Q: What does ML-r²SCAN give for Au1 Ru1 V1 (I4mm)?
A: The K_0 is 202 GPa.

Task: estimate the ML-r2SCAN+rVV10 result for Ni2 Pt1 Rb2 Se4 (Fmmm).
Answer: K_0 30.4 GPa

Task: estimate the ML-r²SCAN result for Mg1 Ni5 (P-62m).
Answer: K_0 166 GPa

Q: What does ML-r²SCAN give for CaHf2Ir3 (P4/mmm)?
A: The K_0 is 147 GPa.

Q: What does ML-r²SCAN give for Ca2MgIn3GaSn8 (P4/mmm)?
A: The K_0 is 45.7 GPa.

Q: What does ML-r2SCAN+U give for Mg4 Mn1 O5 (P-1)?
A: The K_0 is 164 GPa.

Task: estimate the ML-r²SCAN result for Ag2 Bi1 Pd2 Pt1 (P6/mmm).
Answer: K_0 130 GPa

Task: estimate the ML-r²SCAN result for Ir1 Rh2 Te6 (C2/m).
Answer: K_0 88 GPa

Q: What does ML-r²SCAN give for Hf3ZrN2 (Pm-3n)?
A: The K_0 is 185 GPa.

Task: estimate the ML-r2SCAN+rVV10 result for Mg2(C2HO4)2(C2O4)·2H2O (P21/c).
Answer: K_0 37.0 GPa

Q: What does ML-r2SCAN+U give for YScPa2Bi4O14 (P4/mmm)?
A: The K_0 is 135 GPa.

Task: estimate the ML-r²SCAN result for Au9 Ca6 Cu3 Ir4 Zn14 (I4/mmm).
Answer: K_0 100 GPa

Task: estimate the ML-r²SCAN result for Co3 In2 Zn4 (C2/m).
Answer: K_0 104 GPa

Task: estimate the ML-r²SCAN result for In7 Mn3 Sc3 Si5 (P63/mmc).
Answer: K_0 80 GPa

Task: estimate the ML-r²SCAN result for As1 Fe2 Pt2 Sb1 (P4mm).
Answer: K_0 129 GPa

Q: What does ML-r²SCAN give for Ge7 O24 Sr8 Ta1 (R3)?
A: The K_0 is 158 GPa.